compound	space group	method	formation energy per atom [eV per atom]
Ca11As2PbS9	P1, no. 1	ML-HSE06	-2.01